Estimated by a model fitted to DFT

compound	functional	work of separation W_sep [J/m^2]
In (001) [I4/mmm]/YbHg (100) [Pm3̄m]	ML-r2SCAN+rVV10	1.95